formula; space group; case; method; remark; result
orthorhombic Ba₃Li₈CaSi₄ (barium lithium calcium silicide); #59; -; ML-r²SCAN, from the Fermi surface; -; average plasma frequency ωp 0.6 eV
hexagonal Mg-Ir compound Mg₃Ir; #185; -; ML-PBEsol+SOC; -; room-temperature resistivity 16 μΩ cm
tetragonal CaMoO₄(112)/half-Heusler YPtSb(110) interface, fit 2; -; -; ML-r²SCAN+rVV10 with HSE06 band edges; -; valence-band offset (CaMoO₄ minus YPtSb) -4.6 eV
cubic Al₃HfN₄ (aluminum hafnium nitride); #221; nitrogen vacancy (V_N) diffusion, path: the easiest; ML-r²SCAN on a learned potential's paths; -; migration barrier 2.9 eV
melt-quenched amorphous Y₀.₆₉Nb₀.₂La₀.₁₁O₁.₇; -; -; ML-r²SCAN+rVV10; a learned potential made the glass; ΔEf -3.6 eV/atom
orthorhombic Na₂CdGeO₄; #31; T = 300 K; ML-DFT (r2SCAN); -; κL (isotopically pure) 5 W/m·K
interface of KNbO₃ with Y₀.₅Bi₀.₅Sc₀.₂₅In₀.₇₅O₃ on Ba₀.₅Ca₀.₅ZrO₃(001); -; -; an ML model of a dielectric-dependent hybrid+SOC; this method failed a lab check; conduction-band offset (Y₀.₅Bi₀.₅Sc₀.₂₅In₀.₇₅O₃ minus KNbO₃) 1.9 eV
hexagonal NbRu₅Si₄ (niobium ruthenium silicide); #191; (101̄1) facet; ML-DFT (r2SCAN); -; E_surf 2.1 J/m^2
W3Re on amorphous Al2O3; -; -; ML-DFT (r2SCAN); a learned potential made the glass; W_sep (unrelaxed) 2.5 J/m^2
BaGe₆ contact on AlGaN₂(0001̄); -; -; ML-r²SCAN with HSE06 band edges; this method failed a lab check; n-type SBH 2.4 eV
melt-quenched amorphous W₀.₆₈Nb₀.₁₇La₀.₁₅O₂.₆₉; -; -; ML-r²SCAN+rVV10; a learned potential made the glass; Young's modulus (Y) 39 GPa
amorphous Sn0.8Nb0.2O2.1 on GaN; -; -; ML-r²SCAN with hybrid band edges; "a learned potential made the glass; this method failed a lab check"; conduction band offset (Sn₀.₈Nb₀.₂O₂.₁ relative to GaN) -0.6 eV